Task: estimate the ML-r2SCAN result for CdAl2Se2S2 in C2.
Answer: electronic permittivity by r2SCAN 5.1

Task: estimate the ML-r2SCAN result for α-AgCuPO₄(010).
Answer: surface energy 0.6 J/m2

Q: What does ML-HSE06 on a learned potential's paths give for Ptᵢ diffusion in Pt₂CdGeSe₂S₂ in C2, monoclinic (ion charge: 1, path: the easiest)?
A: The migration barrier is 0.9 eV.

Task: estimate the ML-r2SCAN result for CaHCu4 in F-43m.
Answer: formation energy -0.1 eV/atom

Task: estimate the ML-r²SCAN+rVV10 result for glassy Hf₈₈N₆O₆ (at.%, ρ = 2.374 g/cm³) (remark: a learned potential made the glass).
Answer: Young's modulus 110 GPa

Q: What does ML-r2SCAN give for glassy B₂O₃–Y₂O₃ (89 mol% B₂O₃, 11 mol% Y₂O₃) (remark: a learned potential made the glass)?
A: The static dielectric constant is 5.2.

Q: What does ML-HSE06 + SOC give for In0.5625Al0.125Ga0.3125P/Al0.3125Ga0.6875As0.1875P0.8125 on AlAs0.9375Sb0.0625(001) (remark: this method failed a lab check)?
A: The electron barrier from the first layer into the second is -0.1 eV.

Q: What does ML-r²SCAN+U on a learned potential's paths give for Snᵢ diffusion in MgSnO in C2/m, monoclinic (ion charge: 2, path: the easiest)?
A: The migration barrier is 0.3 eV.